Estimates, from a fitted model

Columns: ML-estimated highest optical phonon frequency [cm⁻¹]; ML-estimated Debye characteristic temperature [kelvin]; ML-estimated enthalpy of formation [eV/atom]; ML-estimated bulk modulus [GPa]
HgH4C3N0.4O0.6Cl2: 3073, 167, -0.30, 10.4
LiBr0.92Cl0.08: 198, 264, -1.84, 27.1
DyBaO$_{3}$: 565, 350, -3.31, 115
GdCCl: 1192, 232, -1.44, 43.8
Ta$_{3}$CdO$_{6}$: 748, 372, -2.52, 174
Rb$_{4}$Cd$_{3}$Ga$_{6}$Se$_{14}$: 283, 176, -0.97, 25.4
BaGd$_{2}$MgO$_{5}$: 650, 392, -3.46, 121
BaH$_{2}$Se$_{2}$: 2449, 159, -1.01, 19.0
Sr3CoSb3: 223, 216, -0.86, 40.7
CaTi2PbO6: 807, 430, -2.98, 116
Bi$_{2}$SeS$_{2}$ (space group R$\bar{3}$m, #166): 233, 196, -0.32, 43.9
Ag2CrS4: 484, 186, -0.35, 29.0
Hf$_{0.16}$C$_{0.84}$Cl$_{2.87}$: 1054, 159, -0.68, 7.8
RbTl$_{0.84}$I$_{0.15}$Cl$_{2.85}$ (space group Fm$\bar{3}$m, #225): 263, 132, -1.44, 14.8
Sr$_{2}$Fe$_{0.47}$Ni$_{0.5}$Ru$_{0.141}$Te$_{0.799}$O$_{6}$: 760, 410, -2.29, 141
Hf0.994Ti0.006SiO4: 1020, 622, -3.55, 248